Rough figures, taken from calculations and perturbed at random.

The approximate DFT-r2SCAN result for the minimum segregation energy of the In impurity in Co at T = 800 K is about -1.41 eV.
Modelling a Σ3(111) grain boundary in Cu with C in hole 2 and C in hole 3 and its roomy atom taken out and its tight atom taken out, in a 2-fold cell with approximate r²SCAN (Ansatz, relaxing), one finds that the segregation energy normalized by the number of defects is about -0.8 eV.
For reference, the approximate DFT-r2SCAN diffusivity activation energy E_A for migration of the Ga_Ag–V_Ag pair in fcc Ag is 1.62 eV.
Question: For a Ge atom occupying an Al lattice site next to a native O interstitial in α-Al₂O₃ (R3̄c, rhombohedral), what is the metastable (+/0) defect level below the bottom of the conduction band in approximate DFT-HSE06? Answer: about 4.10 eV.
We consider monolayer In2Se3-oct stacked on monolayer GeSe (remark: unreliable, as it has next to no gap), for which the approximate r²SCAN+rVV10 with HSE06 band edges conduction band discontinuity ΔE_c (positive if higher in In₂Se₃-oct) is about -1.51 eV.
With the approximate r²SCAN+rVV10 with HSE06 band edges functional, the E_F − E_v at the interface for orthorhombic Na₂S₅ (110) contacted by hexagonal CrSb (101̄0) (remark: this method failed a lab check: a barrier's change between two metals on one substrate) works out to about 1.8 eV.
As for migration of the Re_Pt–V_Pt pair in fcc Pt, the formation energy ΔE_f per vacancy with approximate DFT-r2SCAN comes out at about 0.4 eV.
